Surrogate-model predictions

Crystal  Symmetry  Case  Theory  Remark  Transition level below conduction band (+2/+1) [eV]
o-HfO2  Pca2_1  complex of a W-on-Hf substitution and a vacant Hf site  ML-predicted HSE06 hybrid DFT  shallow levels aren't counted  5.12